{"formula": "Sr8LiGe4P11", "sg": "P21/c, monoclinic", "case": "at 300 K", "xc": "ML-DFT (r2SCAN)", "percentage contribution of four-phonon processes to the scattering of heat-carrying phonons": 8}
{"formula": "film of VN(100) on K(110)", "xc": "ML-r2SCAN+rVV10", "contact potential across the interface [eV]": 1.3}